Machine-learning estimates, not calculations

At the ML-r²SCAN+rVV10 level, Y5Ge3(10-10) [P63/mcm] on a RbH(100) [Fm-3m] substrate (remark: this method failed a lab check: work of separation) shows a work of separation of 0.86 J m⁻².
At the ML-r²SCAN+rVV10 level, I41/amd Mo2N(100) on Fm-3m InTe(111) shows a work of separation of 1.63 J m⁻².
According to ML-r²SCAN+rVV10, Pm-3m LuPd(100) on Pm-3n V3Sb(100) has a work of separation of 3.51 J m⁻².
According to ML-r²SCAN+rVV10, R-3m RbTmO2(10-14) on I-42d SiO2(100) has a work of separation of 1.76 J m⁻².
At the ML-r²SCAN+rVV10 level, CoSn(10-10) [P6/mmm] on a Sb2Te(0001) [P-3m1] substrate shows a work of separation of 1.22 J m⁻².
According to ML-r²SCAN+rVV10, NdGa2(0001) [P6/mmm] on a GeTe(100) [Fm-3m] substrate (remark: this method failed a lab check: work of separation) has a work of separation of 1.9 J m⁻².
At the ML-r²SCAN+rVV10 level, Sr3V2O8(0001) [R-3m] on a ScAl3N4(010) [Cm] [wurtzite (11-20)] substrate shows a work of separation of 1.25 J m⁻².
At the ML-r²SCAN+rVV10 level, P-62m Pd2Si(10-10) on P63/mmc Ru(10-10) shows a work of separation of 4.04 J m⁻².
According to ML-r²SCAN+rVV10, Pt3Ge2(101) [Pnma] on a Bi2O2S(021) [Pnnm] substrate (remark: this method failed a lab check: work of separation) has a work of separation of 0.94 J m⁻².
According to ML-r²SCAN+rVV10, Mg2Si(110) [Fm-3m] on a NdRhO3(100) [Pnma] substrate has a work of separation of 2.97 J m⁻².
At the ML-r²SCAN+rVV10 level, V2C(010) [Pbcn] on an InGaP2(100) [P-4m2] [zincblende (110)] substrate (remark: this method failed a lab check: work of separation) shows a work of separation of 2.77 J m⁻².
According to ML-r²SCAN+rVV10, CoSn(0001) [P6/mmm] on a ZnAs(001) [Pbca] substrate (remark: this method failed a lab check: work of separation) has a work of separation of 2.27 J m⁻².
According to ML-r²SCAN+rVV10, Y2BiO2(001) [I4/mmm] on a ZrGeTe4(010) [Cmc21] substrate (remark: this method failed a lab check: work of separation) has a work of separation of 1.94 J m⁻².
According to ML-r²SCAN+rVV10, Pd(111) in contact with anti-rutile-type Ti2N(111) (remark: this method has passed no lab check, and failed one on pairs that react) has a work of separation of 4 J m⁻².
At the ML-r²SCAN+rVV10 level, NbIr(100) [P4/mmm] on an In(101) [I4/mmm] substrate shows a work of separation of 3.43 J m⁻².
At the ML-r²SCAN+rVV10 level, RuAl(100) [Pm-3m] on an Ag(111) [Fm-3m] substrate shows a work of separation of 2.99 J m⁻².